Task: estimate the ML-r²SCAN shifted to the HSE06 gap result for BaAg6S4 [Pnna, orthorhombic].
Answer: lowest photon energy with direct absorption coefficient α_dir ≥ 10 μm⁻¹ 2.7 eV

Q: What does ML-r²SCAN shifted to the HSE06 gap give for Rb2Pd(NO2)2I2 [Cm, monoclinic]?
A: The lowest photon energy with direct absorption coefficient α_dir ≥ 10 μm⁻¹ is 3.1 eV.

Task: estimate the ML-r²SCAN+rVV10 shifted to the HSE06 gap result for BaAgBiTe3 [P21/m, monoclinic].
Answer: lowest photon energy with direct absorption coefficient α_dir ≥ 10 μm⁻¹ 2.3 eV

Q: What does ML-r²SCAN+U shifted to the HSE06 gap give for Mn5SeO8 [C2, monoclinic]?
A: The lowest photon energy with direct absorption coefficient α_dir ≥ 10 μm⁻¹ is 2.4 eV.

Task: estimate the ML-r²SCAN+rVV10 shifted to the HSE06 gap result for H19C31BrO10 [C2/c].
Answer: lowest photon energy with direct absorption coefficient α_dir ≥ 10 μm⁻¹ 3.0 eV

Task: estimate the ML-r²SCAN shifted to the HSE06 gap result for Zn8PtTe7 [F-43m, cubic].
Answer: lowest photon energy with direct absorption coefficient α_dir ≥ 10 μm⁻¹ 2.3 eV

Task: estimate the ML-r²SCAN+rVV10 shifted to the HSE06 gap result for Li5Y2Sb3Se10 [P212121, orthorhombic].
Answer: lowest photon energy with direct absorption coefficient α_dir ≥ 10 μm⁻¹ 2.6 eV

Task: estimate the ML-r²SCAN shifted to the HSE06 gap result for Rb2Na2TcSnF12 [P1, triclinic].
Answer: lowest photon energy with direct absorption coefficient α_dir ≥ 10 μm⁻¹ 7.8 eV